Estimates for ideal, clean interfaces

At the ML-predicted r²SCAN+rVV10 level, ZrSiO4 (100) on a CdAs2O6 (10-11) substrate shows a work of separation of 0.82 J/m².
At the ML-predicted r²SCAN+rVV10 level, ZrPtGe (100) on a HfSiO4 (101) substrate (remark: this method failed a lab check: work of separation) shows a work of separation of 2.25 J/m².
At the ML-predicted r²SCAN+rVV10 level, TaO2 (101) on a NdB6 (111) substrate shows a work of separation of 1.87 J/m².
At the ML-predicted r²SCAN+rVV10 level, Nd (0001) on a LaVO4 (001) substrate (remark: this method failed a lab check: work of separation) shows a work of separation of 1.67 J/m².
According to ML-predicted r²SCAN+rVV10, the antifluorite-structured Li2O (110)–CuPd (110) interface (remark: this method failed a lab check: a work of adhesion's change between two substrates) has a work of separation of 1.37 J/m².
According to ML-predicted r²SCAN+rVV10, Ni2In3 (0001) on a TaO2 (110) substrate has a work of separation of 1.19 J/m².
According to ML-predicted r²SCAN+rVV10, CuSbS2 (100) on a SrO (100) substrate has a work of separation of 0.6 J/m².
At the ML-predicted r²SCAN+rVV10 level, SrMg (111) on a ScSb (100) substrate shows a work of separation of 1.19 J/m².